These calculated values have been blurred a little, so none is exact.

We report the approximate r²SCAN migration barrier (along [0 0 1]) for H migration by the interstitial mechanism in Si3N4 (P63/m, β-phase, charge -1) as about 0.9 eV.
For reference, the approximate r²SCAN+rVV10 with HSE06 band edges hole barrier from the lower sheet into the upper for a vertical GaSe/PbFI heterostructure of monolayers (remark: this method failed a lab check: barrier for holes) is about -0.6 eV.
For a Fm-3m Ag(100)/Pnma CaSc2O4(001) stack (remark: this method failed a lab check: a barrier's change between two metals on one substrate), the hole barrier expected from approximate r²SCAN+rVV10 with HSE06 band edges is about 2.7 eV.
Evaluating the binding energy (positive if they attract) (between neutral defects) for the H-vacancy pair (H_i–V_Ge) in Ge-I with approximate HSE gives about 2.26 eV.
Based on approximate r²SCAN+rVV10 with HSE06 band edges, the electron barrier from the lower sheet into the upper for a vertical MoSeTe/MoxW1−xSe2 (x = 0.5) heterostructure of monolayers is estimated at 0.09 eV.
The table lists the approximate r²SCAN with HSE06 band edges hole barrier for Hf2Cu on Si(110) (remark: this method failed its lab check) as 1.21 eV.
Property: segregation energy (from the interior of Si0.5Ge0.5); system: substitutional Bi on Ge or Si sites at the Si0.5Ge0.5/Si(110) interface (0.6 x 10^14 cm^-2) (remark: the alloy is an ordered stand-in); approximate r²SCAN value: -0.04 eV.
The approximate r²SCAN value of the metastable transition level above valence band (-1/-2) for the F-Ca pair (F_i–Ca_Hf) in monoclinic HfO2 (remark: Ca_Hf–F_i(-1) can rearrange into a lower defect; the host may rearrange around Ca_Hf–F_i(-1); Ca_Hf–F_i can rearrange into a lower defect) is 1.8 eV.
[approximate r²SCAN] The segregation energy (from the interior of Ge) for P substituting for Ge or Si at the interface between Si0.5Ge0.5 and the Ge(001) substrate (0.78 x 10^14 cm^-2) (remark: the alloy is an ordered stand-in) is -0.16 eV.
